Task: estimate the ML-r2SCAN result for rhodium in tantalum at 650 K.
Answer: grain boundary segregation free energy -0.60 eV